Machine-learning estimates, not calculations

Ta$_{2}$C(01-11)/LiO(10-10) junction; ML-predicted r2SCAN+rVV10 (remark: this method failed a lab check: work of separation); interfacial work of separation 4.83 J/m^2
Al(111)/YZn(100) junction; ML-predicted r2SCAN+rVV10; interfacial work of separation 2.39 J/m^2
CaMoO$_{4}$(101)/AlGaN$_{2}$(110) [wurtzite (10-10)] junction; ML-predicted r2SCAN+rVV10; interfacial work of separation 1.27 J/m^2
Cs(100)/LaRu$_{2}$(100) junction; ML-predicted r2SCAN+rVV10; interfacial work of separation 0.9 J/m^2